Surrogate-model predictions for real and hypothetical materials (not simulated directly)

- Cu2HgSiSe4(010)/YScO3(110) stack, fit 4: ML-r2SCAN+rVV10 with HSE06 band edges ΔEv (Cu2HgSiSe4 relative to YScO3) 1.7 eV
- Fm-3m Ar(100) on Aea2 Si2CN4(100): ML-r2SCAN+rVV10 with HSE06 band edges ΔEv (Ar relative to Si2CN4) -3.5 eV
- ZnSiAs2(110)/ScCl3(0001) stack: ML-r2SCAN+rVV10 with HSE06 band edges ΔEv (ZnSiAs2 relative to ScCl3) 3.4 eV
- P42/ncm AuBr(001) on F-43m ZnTe(110): ML-r2SCAN+rVV10 with HSE06 band edges ΔEv (AuBr relative to ZnTe) -0.4 eV
- Sr3BiN(110)/CuGaSe2(110) stack: ML-r2SCAN+rVV10 with HSE06 band edges ΔEv (Sr3BiN relative to CuGaSe2) 1.1 eV
- Pna21 MgGeN2(010) on Pnma GdScO3(110): ML-r2SCAN+rVV10 with HSE06 band edges (remark: 4f levels left out) ΔEv (MgGeN2 relative to GdScO3) 1.1 eV
- SnS2(0001)/KAgO(211) stack: ML-r2SCAN+rVV10 with HSE06 band edges ΔEv (SnS2 relative to KAgO) -1.3 eV
- AlTaO4(001)/ZnO(10-10) stack: ML-r2SCAN+rVV10 with HSE06 band edges ΔEv (AlTaO4 relative to ZnO) -1.2 eV